Learned estimates of DFT results for real and hypothetical materials (not calculations):

Calculations on Rb2In3 [I4/mmm] with ML-r²SCAN yield an estimated energy band gap of 0.00 eV.

With ML-HSE06, we obtain for MnAu3Cl6O2F6 [P2_1/c] a high-frequency dielectric constant ε∞ of 3.46.

With ML-r²SCAN+rVV10, we obtain for strontium pyrotantalate (010)/LiC(011), fit 2 (remark: this method failed a lab check) an ideal work of separation (W_sep) of 0.73 J/m2.

With ML-r²SCAN+rVV10 with HSE06 band edges, we obtain for substitutional Gd on the Sn site (GdSn) in SnS2 [P-3m1] (remark: further charges may be stable; 4f levels left out) a donor level (+1/0) above Ev of 0.39 eV.

Calculations on N on Si's site in ZrSiN2 [Pna21] with ML-r²SCAN with HSE06 band edges (remark: further charges may be stable) yield an acceptor level (0/-1) above Ev of 0.50 eV.

With ML-PBEsol, we obtain for NiCoV4O12 (100) [C2] an ionization potential (IP) of 7.29 eV.

With ML-r²SCAN+rVV10, we obtain for HgSb2Se2Cl2 [C2/m] an estimated energy band gap of 0.73 eV.

Calculations on magnesium antimonate (100)/tin telluride (100) with ML-r²SCAN+rVV10 (remark: this method failed a lab check) yield an ideal work of separation (W_sep) of 0.90 J/m2.

Calculations on AuZn/gallium nitride (10-10) with ML-r²SCAN yield a specific interface energy γi of 1.17 J/m2.

Calculations on F vacancy in GdZr7O15F [Cm] with ML-HSE06 (remark: further charges may be stable) yield an acceptor level (0/-1) above Ev of 4.96 eV.

Calculations on Bi2(SeO4)3 [C2/c] with ML-r²SCAN yield a mean linear CTE at 300 K of 11.7 ppm/K.

With ML-r²SCAN with HSE06 band edges, we obtain for titanium trialuminide/gallium phosphide (100) (remark: this method failed a lab check) a Schottky barrier height for electrons of 0.99 eV.

Calculations on amorphous Hf0.5Al0.5O1.07N0.46/4H-SiC with ML-r²SCAN with hybrid band edges (remark: a learned potential made the glass; this method failed a lab check) yield a conduction band offset of Hf0.5Al0.5O1.07N0.46 with respect to 4H-SiC of 0.47 eV.

Calculations on Li2SnF6 (110) [P4_2/mnm] (from the bulk band edges) with ML-HSE06 yield an ionization potential (IP) of 11.79 eV.

With ML-r²SCAN+rVV10, we obtain for Sr(001) on IrO2(101) (rutile structure) (remark: this method failed a lab check) a separation work of 3.29 J/m2.

Calculations on amorphous Mg0.53Ge0.39Ti0.08O1.125N0.23 with ML-r²SCAN (remark: a learned potential made the glass) yield an estimated band gap including tail states of 2.89 eV.

With ML-r²SCAN, we obtain for MnNi6Al (001) [P4/mmm] a work function φ of 4.41 eV.

With ML-r²SCAN+U, we obtain for Ba3NbV3As2O16 [I4/mmm] an estimated energy band gap of 2.54 eV.

With ML-r²SCAN+rVV10, we obtain for Rb2KAu3As2 [R-3m] an estimated energy band gap of 1.29 eV.

With ML-r²SCAN+rVV10 with HSE06 band edges, we obtain for gold(001) on a Sr-terminated strontium hafnate (010) (orthorhombic perovskite type) substrate a Schottky barrier height for electrons of 3.40 eV.

With ML-r²SCAN, we obtain for Mn4Si3 [Pbam] an estimated energy band gap of 0.00 eV.

Calculations on the lead hafnate/KTa0.5Nb0.5O3 interface (substrate: KTaO3(001)) with an ML model of a dielectric-dependent hybrid+SOC (remark: this method failed a lab check) yield a conduction band offset of KTa0.5Nb0.5O3 with respect to PbHfO3 of -0.57 eV.

Calculations on Mg3ZnSb4 [P2_1] with ML-r²SCAN+rVV10 yield an isotope-pure κph at T = 300 K, averaged over directions (BTE, r2SCAN) of 2.04 W/(m K).

With ML-r²SCAN+rVV10, we obtain for ZrNi3(10-10)/calcium zirconate (100) (remark: this method failed a lab check) an ideal work of separation (W_sep) of 2.08 J/m2.